Surrogate-model predictions

{"formula": "SiC", "sg": "P63mc", "case": "Mg migration by the vacancy mechanism, 4H, on Si's site, paired with a vacancy of Si, charge +2", "xc": "estimated HSE", "migration barrier [eV]": 5.07}